Properties predicted by machine learning

AgMnNbO4 (Pnma, no. 62) was studied in ML-HSE06, on the structure from r²SCAN+U, where its ε_inf equals 4.4.
Within ML-HSE06, RbTl3Cr2V2Cl10F2 (P1, no. 1) is found to have an ε_inf of 3.4.
Within ML-r²SCAN+U and HSE06, Cs2NaMnF6 (I4/mmm, no. 139) is found to have an ε_inf of 2.3.
Within ML-r2SCAN, NaBaUN3 (Cc, no. 9) is found to have an ε_inf of 6.8.
Ba2TeF2 (I4/mmm, no. 139) was studied in ML-HSE06, where its ε_inf equals 4.1.
Sr3CaCrO6 (R-3c) was studied in ML-PBEsol+U, where its ε_inf equals 5.0.
CuSe2O7 (P4/nmm, no. 129) was studied in ML-r²SCAN and HSE06, where its ε_inf equals 2.9.
Within ML-r²SCANh, Nd2Hg2GeI3N3 (P21/c, no. 14) is found to have an ε_inf of 5.8.
Within ML-r2SCAN, CdBe2F6 (I4/mmm, no. 139) is found to have an ε_inf of 2.0.
Within ML-HSE06, In2Te2S (C2/m, no. 12) is found to have an ε_inf of 7.1.
Mg11Zn3GaSe13S2 (P1, no. 1) was studied in ML-r2SCAN, where its ε_inf equals 4.8.
Within ML-r2SCAN, Ba3PbSe4 (P4/m, no. 83) is found to have an ε_∞ (r2SCAN) of 6.3.
Li3CuMgHgAl4Te2S8 (P1, no. 1) was studied in ML-r2SCAN, where its ε_∞ (r2SCAN) equals 5.2.
Within ML-r2SCAN, Mg14SiSe16 (Cm, no. 8) is found to have an ε_inf of 4.4.
Within ML-r2SCAN, LaGaN2 (C2) is found to have an ε_inf of 7.0.
CdSi5MoH4O12 (P312) was studied in ML-r2SCAN, where its ε_∞ (r2SCAN) equals 2.7.